Rough figures, taken from calculations and perturbed at random

| Compound | Case | Theory | Binding energy for C_i(+1) + O_i(0) → C_i–O_i(+1) [eV] |
|---|---|---|---|
| silicon | nearest-neighbor pair of an O interstitial and an extra, interstitial C atom | approximate HSE06 | 1.67 |